{"compound": "hexagonal PrNa2CsSb2O6", "space_group": "P-6", "method": "ML-r²SCAN+rVV10", "compression modulus [GPa]": 40.1}
{"compound": "triclinic Rb3Ba5TiNb3O17", "space_group": "P1", "system": "O monovacancy", "method": "ML-r²SCAN with HSE06 band edges", "remark": "further charges may be stable", "donor level (+1/0) above Ev [eV]": 2.71}
{"compound": "rhombohedral Yb2O3(01-12) slab", "space_group": "R-3c", "system": "from the bulk band edges", "method": "ML-r2SCAN", "IP [eV]": 4.84}
{"compound": "triclinic Sc5AsS6(1 -2 4) slab", "space_group": "P-1", "method": "ML-r²SCAN+rVV10", "surface formation energy [J m⁻²]": 0.70}